Estimates for ideal, clean interfaces

[ML-r²SCAN+rVV10] BaCu4S3(010) (Cmcm) with a SrCaSi(001) (Pnma) overlayer: work of separation = 0.93 J/m²
[ML-r²SCAN+rVV10] Co(0001) on Sn-ended Ti2SnC(0001) (211 MAX structure) (remark: this method has passed no lab check, and failed one on pairs that react): work of separation = 3.13 J/m²
[ML-r²SCAN+rVV10] Ni2In3(0001) (P-3m1) with an Ir(110) (Fm-3m) overlayer: work of separation = 4.07 J/m²
[ML-r²SCAN+rVV10] MoSe2(0001) (P63/mmc) with a Co(0001) (P63/mmc) overlayer (remark: this method failed a lab check: work of separation): work of separation = 1.1 J/m²
[ML-r²SCAN+rVV10] Sr(111)/Ta-terminated TaN(0001) (ε-TaN structure) interface (remark: this method has passed no lab check, and failed one on pairs that react): work of separation = 2.7 J/m²
[ML-r²SCAN+rVV10] P42/mnm CrO2(100) on I4/mmm MoSi2(001): work of separation = 2.78 J/m²
[ML-r²SCAN+rVV10] NiMnSb(110) (F-43m) with a V3Sn(110) (Pm-3n) overlayer: work of separation = 3.75 J/m²
[ML-r²SCAN+rVV10] Co2MnSn(100) (Fm-3m) with a CuAl2(211) (I4/mcm) overlayer: work of separation = 4.04 J/m²
[ML-r²SCAN+rVV10] Fm-3m TaN(100) on P212121 ZnO2H2(001) (remark: this method failed a lab check: work of separation): work of separation = 1.35 J/m²
[ML-r²SCAN+rVV10] RbSmO2(0001) (R-3m) with an YH2(110) (Fm-3m) overlayer (remark: this method failed a lab check: work of separation): work of separation = 0.24 J/m²
[ML-r²SCAN+rVV10] Sc(0001)/Pd2Si(11−21) (Fe2P structure) interface (remark: this method has passed no lab check, and failed one on pairs that react): work of separation = 3.73 J/m²
[ML-r²SCAN+rVV10] TbVO4(110) (I41/amd) with an AlGaN2(010) (Pmc21) [wurtzite (10-10)] overlayer: work of separation = 1.21 J/m²
[ML-r²SCAN+rVV10] P63/mmc ScTe(10-10) on I-4 BPO4(100) (remark: this method failed a lab check: work of separation): work of separation = 0.76 J/m²
[ML-r²SCAN+rVV10] AlN(0001)A (P63mc) with a Cu2O(111) (Pn-3m) overlayer: work of separation = 2.87 J/m²
[ML-r²SCAN+rVV10] LaAlO3(11-20) (R-3c) with an IrO2(100) (P42/mnm) overlayer (remark: this method failed a lab check: work of separation): work of separation = 3.15 J/m²
[ML-r²SCAN+rVV10] AgScSe2(10-10) (P-3m1) with an Ag3Sn(100) (Pmmn) overlayer (remark: this method failed a lab check: work of separation): work of separation = 0.88 J/m²
[ML-r²SCAN+rVV10] WSi2(101) (I4/mmm) with a SiTe2(0001) (P-3m1) overlayer: work of separation = 1.11 J/m²
[ML-r²SCAN+rVV10] RbYS2(11-20) (R-3m) with a Ga2O3(100) (C2/m) overlayer: work of separation = 0.71 J/m²
[ML-r²SCAN+rVV10] Se(10-10) (P3121) with a BiVO4(110) (C2/c) overlayer: work of separation = 0.3 J/m²
[ML-r²SCAN+rVV10] MgAu(100) (Pm-3m) with a NbP(101) (I41md) overlayer: work of separation = 2.42 J/m²
[ML-r²SCAN+rVV10] P42/mnm MoO2(101) on P-421c Pd4Se(110): work of separation = 2.16 J/m²
[ML-r²SCAN+rVV10] Sr2SnS4(010) (Ama2) with a ZrSi(001) (Cmcm) overlayer (remark: this method failed a lab check: work of separation): work of separation = 0.99 J/m²
[ML-r²SCAN+rVV10] LaMg2(111) (Fd-3m) with a ZrIr3(111) (Pm-3m) overlayer: work of separation = 3.34 J/m²
[ML-r²SCAN+rVV10] Pd3P2S8(0001) (P-3m1) with a Zr2InN(0001) (P63/mmc) overlayer (remark: this method failed a lab check: work of separation): work of separation = 3.32 J/m²